According to ML-r²SCAN+rVV10 with HSE06 band edges, C2/c SrGeO3(100) on Fm-3m BaS(100) has a valence offset (film less substrate) of -2.33 eV.
At the ML-r²SCAN+rVV10 with HSE06 band edges level, cubic CsH(100) on top of rhombohedral CuInO2(01-12) shows a valence offset (film less substrate) of -0.42 eV.
At the ML-r²SCAN+rVV10 with HSE06 band edges level, cubic Na2S(111) on top of orthorhombic GeS2(100) shows a valence offset (film less substrate) of 1.93 eV.
At the ML-r²SCAN+rVV10 with HSE06 band edges level, Fm-3m Na2O(110) on Pnma ScAlO3(100) shows a valence offset (film less substrate) of 0.71 eV.